Nb3Sn on GaN(10-10) was studied in ML-r2SCAN with HSE06 band edges (remark: this method failed a lab check), where its n-type barrier height equals 0.90 eV.